Rough figures, taken from calculations and perturbed at random.

What does approximate r2SCAN+rVV10 with HSE06 band edges give for the conduction band offset (antimonene relative to InSe) of the 2D heterostructure antimonene/InSe? 0.5 eV.
Next is beryllium substituted for gallium or indium at the interface between In0.5Ga0.5As and the InP(001) substrate (1.43 × 10¹⁴ atoms per square centimeter), where approximate DFT (r2SCAN) puts the ΔE (substituting for In in bulk InP, relative to the main interface site) at 0.23 eV.
The approximate hybrid DFT (HSE06) functional places the complex binding energy (neutral pair from neutral constituents, positive means attraction) for a Sr(La)-Sr(La) pair in hexagonal La2O3 (remark: the host may rearrange around Sr_La–Sr_La(0)) at 1.18 eV.
Within the approximate hybrid DFT (HSE06) approximation, the complex binding energy (neutral pair from neutral constituents, positive means attraction) for a C(i)-Bi(Si) pair in diamond cubic Si (remark: the host may rearrange around Bi_Si–C_i(0)) takes the value about 0.40 eV.
System: P(i) diffusion in La2O3 (P-3m1, No. 164, hexagonal, q=-1); functional: approximate DFT (r2SCAN); upper limit of the migration energy for three-dimensional diffusion: 1.3 eV.
What does approximate DFT (r2SCAN) give for the E(2+/+) - E_VBM of a B(N)-Al(B) pair in h-BN? -0.05 eV.
According to approximate hybrid DFT (HSE06), the highest saddle-point energy for solute jumps for Ga migration by the vacancy mechanism in MgO (Fm-3m, rock-salt, on Mg's site, paired with a vacancy of Mg, charge -1) equals 1.9 eV.
Here the conduction band offset (LaAlO3 relative to InGaSb2) for R-3c LaAlO3(10-14) on P-4m2 InGaSb2(100) [zincblende (110)] is given by approximate r2SCAN+rVV10 with HSE06 band edges as about 1.29 eV.
Evaluating the barrier to long-range migration in three dimensions for Fe migration by the interstitial mechanism in Sc2O3 (Ia-3, bixbyite, charge +1, unpaired electrons: 3) with approximate hybrid DFT (HSE06) gives 1.08 eV.
Note on antimony occupying the arsenic site at the boundary between the Al0.5Ga0.5As layer and the underlying GaAs(001) (1.56 × 10¹⁴ atoms per square centimeter): impurity segregation energy (interface minus bulk GaAs) with approximate DFT (r2SCAN) is about 0.06 eV.
Q: What is the approximate hybrid DFT (HSE06) complex binding energy (neutral pair from neutral constituents, positive means attraction) for an O(N)-F(N) pair in wurtzite GaN (P6_3mc, No. 186)? A: 0.7 eV.
Approximate r2SCAN+rVV10 puts the work of separation (WoS) for Ir3Si(001) on top of TiO2(112) (I4_1/amd) (remark: this method failed a lab check: work of separation) at about 1.8 J/m2.
Question: For the interface of Si on Si0.75Ge0.25(001) (remark: the alloy is an ordered stand-in), what is the conduction band offset (Si relative to Si0.75Ge0.25) in approximate DFT (r2SCAN)? Answer: -0.04 eV.
Approximate hybrid DFT (HSE06) puts the metastable E_CBM - E(0/−) for a N(O)-La(Zr) pair in monoclinic ZrO2 (P2_1/c, No. 14) at 2.73 eV.
The approximate r2SCAN+rVV10 with HSE06 band edges functional places the valence band offset (ZnS relative to MgSiAs2) for cubic ZnS(110) on MgSiAs2(100) at -1.3 eV.
Modelling the 2D heterostructure WSe2/CdI2 with approximate r2SCAN+rVV10 with HSE06 band edges, one finds that the conduction band offset (WSe2 relative to CdI2) is about 0.10 eV.
At the approximate DFT (r2SCAN) level, the lowest calculated energy vs. the NN pair (charge -3, separation 4.52 Å) for a V(Hf)-F(O) pair in monoclinic HfO2 (P2_1/c, No. 14) is 1.30 eV.
Method: approximate hybrid DFT (HSE06); property: energy of an interstitial in GaAs away from the interface, relative to the main interface site; structure: the copper interstitial at the interface between Al0.5Ga0.5As and the GaAs(001) substrate (1.56 × 10¹⁴ atoms per square centimeter); value: about 0.18 eV.
